Estimates, from a fitted model

# ML-estimated fundamental gap [eV]; ML-estimated modulus of compression [gigapascals]; ML-estimated melting temperature T_m [kelvin]; ML-estimated Debye characteristic temperature [kelvins]; ML-estimated formation enthalpy [eV/atom]
PtAg2S2O8 is 2.8 41.2 800 203 -1.1
ZnK2Ge3O8 is 4.9 55 1300 354 -2.0
Ca0.9Sr0.1TcO3 is 1.2 166 2100 535 -2.5
Ca5TiO7 is 4.2 114 2400 602 -3.3
RbCuB3O6 is 3.0 45.5 1200 382 -2.3
In0.23B0.77Sb0.21As0.79 is 1.3 107 1300 435 0.04
Dy3InO6 is 4.4 153 2500 387 -3.4
TiSrC2O7 is 3.7 71 1200 436 -2.4
SnIn2Te3 is 0.46 31.2 850 168 -0.37
BP0.3Ta0.7Se4 is 1.6 22.1 1100 177 -0.47
CuHoPbSe3 is 1.3 47.4 1300 193 -1.1
Ca1.6Cu0.4GeO4 is 3.3 96 1800 436 -2.6
Nd4InBS9 is 2.4 66 1500 279 -1.8
Cd0.2Ga0.84Sb0.8Te0.16 is 0.76 54 960 236 -0.25
Sr4V2Te6O21 is 2.9 52 1200 301 -2.0
P-3m1 Cs3Bi1.8Sb0.2Br9 is 2.6 12.5 950 121 -1.4
Al2Rb2K4As3P is 1.4 21.7 1000 204 -0.69
HMgVO4 is 3.4 78 1200 555 -2.4
Tb2GeIn2O8 is 4.1 162 2000 413 -2.7
Ba2Rb2S4SeSn is 2.8 25.2 1300 186 -1.6
Hg0.85Ag0.15I is 1.9 17.9 540 95.2 -0.32
Bi2SeBr2O11 is 3.8 47.9 770 241 -0.57
P4N3F11 is 7.9 12.5 350 233 -2.2
R-3c Dy2Se3 is 2.0 60 1900 221 -2.1